crystal  symmetry  functional  remark  result
In0.375Ga0.625P/In0.375Al0.625As on InP(001)  -  ML-HSE06 + SOC  this method failed a lab check  conduction band offset ΔE_c (positive if lower in In0.375Ga0.625P) 0.21 eV
tetragonal Sn(100) on top of α-SnWO4(010)  -  ML-r2SCAN+rVV10  this method failed a lab check  work per unit area to separate the interface into two free surfaces 0.41 J m-2
orthorhombic K2LiP  Cmcm  ML-r2SCAN+rVV10  -  E_f -0.51 eV per atom
monoclinic Lu4In12Se9S3  Pm  ML-r2SCAN meta-GGA  -  estimated E_g 0.05 eV